Machine-learning estimates, not calculations

At the ML-predicted hybrid DFT (HSE06) level, the Mg_Ga-O_i associate in gallium(III) nitride (remark: shallow levels aren't counted) shows a trap level Et − Ev (-1/-3) of 3.13 eV. At the ML-hybrid DFT (HSE06) level, the Al_Mg-Re_Mg associate in magnesia (remark: shallow levels aren't counted) shows a trap level Et − Ev (0/-1) of 6.35 eV. According to ML-predicted hybrid DFT (HSE06), the Mo_Y-F_i associate in cubic yttria in Ia-3, cubic (remark: shallow levels aren't counted) has a trap level Et − Ev (+1/0) of 2.92 eV. According to estimated hybrid DFT (HSE06), Ag on Zn's site next to Nb on Zn's site in zinc-blende ZnS in F-43m (remark: shallow levels aren't counted) has a trap level Et − Ev (0/-1) of 2.91 eV. At the ML-estimated hybrid DFT (HSE06) level, the Ag_Si-Cr_i associate in silicon (remark: shallow levels aren't counted) shows a trap level Et − Ev (0/-1) of 0.89 eV. At the ML-hybrid DFT (HSE06) level, Mn on Al's site next to interstitial Na in wurtzite AlN in P63mc (remark: shallow levels aren't counted) shows a trap level Et − Ev (+1/0) of 1.71 eV. At the ML-estimated hybrid DFT (HSE06) level, the Al_W-Sc_W associate in 2H-tungsten disulphide in P6_3/mmc, hexagonal (remark: shallow levels aren't counted) shows a trap level Et − Ev (-2/-3) of 1.02 eV. At the estimated hybrid DFT (HSE06) level, the Te_O-Fe_i associate in rutile germania (remark: shallow levels aren't counted) shows a trap level Et − Ev (+3/+2) of 0.82 eV. At the ML-estimated hybrid DFT (HSE06) level, the As_Hf-Li_Hf associate in monoclinic hafnia (remark: shallow levels aren't counted) shows a trap level Et − Ev (-2/-4) of 3.92 eV. According to estimated hybrid DFT (HSE06), the C_Al-Na_i associate in theta-aluminum oxide in C2/m, monoclinic (remark: shallow levels aren't counted) has a trap level Et − Ev (-1/-2) of 5.89 eV. According to surrogate hybrid DFT (HSE06), the In_La-Si_O associate in hexagonal lanthana (remark: shallow levels aren't counted) has a trap level Et − Ev (-2/-4) of 5.13 eV. According to ML-hybrid DFT (HSE06), the Ge_Zr-W_Hf associate in monoclinic HZO in Pc, monoclinic (modeled as an ordered alloy) (remark: shallow levels aren't counted) has a trap level Et − Ev (-2/-3) of 4.97 eV. According to ML-hybrid DFT (HSE06), Mo on In's site next to interstitial Cr in bixbyite In2O3 in Ia-3 (remark: shallow levels aren't counted) has a trap level Et − Ev (+4/+3) of 1.03 eV. According to ML-predicted hybrid DFT (HSE06), the B_Sc-Se_O associate in cubic scandia (remark: shallow levels aren't counted) has a trap level Et − Ev (+4/+2) of 1.04 eV. According to ML-estimated hybrid DFT (HSE06), the S_C-Cu_i associate in cubic diamond (carbon) (remark: shallow levels aren't counted) has a trap level Et − Ev (+2/+1) of 0.74 eV. At the ML-predicted hybrid DFT (HSE06) level, the Sc_Si-O_i associate in 4H-silicon carbide (remark: shallow levels aren't counted) shows a trap level Et − Ev (+1/0) of 0.54 eV. At the surrogate hybrid DFT (HSE06) level, the Al_Zr-W_Zr associate in monoclinic zirconium dioxide (remark: shallow levels aren't counted) shows a trap level Et − Ev (+2/+1) of 0.53 eV. At the ML-estimated hybrid DFT (HSE06) level, the Be_B-Y_B associate in h-boron nitride in P6_3/mmc, hexagonal (remark: shallow levels aren't counted) shows a trap level Et − Ev (+1/0) of 0.6 eV. According to estimated hybrid DFT (HSE06), the Ca_Sn-In_Sn associate in rutile stannic oxide in P4_2/mnm, tetragonal (remark: shallow levels aren't counted) has a trap level Et − Ev (+1/0) of 0.37 eV. According to ML-predicted hybrid DFT (HSE06), the Ag_Ga-Al_Ga associate in monoclinic gallium(III) oxide (remark: shallow levels aren't counted) has a trap level Et − Ev (-1/-2) of 1.96 eV. According to ML-hybrid DFT (HSE06), the Ti_Ga-v_Zn associate in monoclinic IGZO in P2/m, monoclinic (modeled as an ordered alloy) (remark: shallow levels aren't counted) has a trap level Et − Ev (+1/-1) of 0.81 eV. At the surrogate hybrid DFT (HSE06) level, the Si_N-Li_i associate in β-silicon nitride (remark: shallow levels aren't counted) shows a trap level Et − Ev (+2/0) of 2.4 eV. According to ML-estimated hybrid DFT (HSE06), the La_Sr-N_i associate in tetragonal STO in I4/mcm, tetragonal (remark: shallow levels aren't counted) has a trap level Et − Ev (+3/+2) of 1.38 eV. At the ML-predicted hybrid DFT (HSE06) level, F on O's site next to W on Al's site in rhombohedral LaAlO3 in R-3c (remark: shallow levels aren't counted) shows a trap level Et − Ev (+3/+2) of 3.22 eV. At the ML-predicted hybrid DFT (HSE06) level, the As_Si-Li_i associate in low quartz (silicon dioxide) (remark: shallow levels aren't counted) shows a trap level Et − Ev (+2/+1) of 2.83 eV. According to estimated hybrid DFT (HSE06), Mg on Si's site next to interstitial Cl in Si2N2O in Cmc21 (remark: shallow levels aren't counted) has a trap level Et − Ev (+1/0) of 0.79 eV. At the ML-estimated hybrid DFT (HSE06) level, the Ba_W-C_Se associate in 2H-tungsten diselenide (remark: shallow levels aren't counted) shows a trap level Et − Ev (0/-1) of 0.71 eV. According to estimated hybrid DFT (HSE06), the Sn_Ge-C_i associate in zinc-blende SiGe (modeled as an ordered alloy) (remark: shallow levels aren't counted) has a trap level Et − Ev (0/-1) of 0.92 eV.